# ML estimates for real and hypothetical materials (not first-principles results)

PaCoGe in Pnma by ML-DFT-r2SCAN => shear modulus of elasticity 57 GPa
ZrNb$_5$Sn$_2$ in P$\bar{4}$m2 by ML-r²SCAN+rVV10 => K$_0$ 163 GPa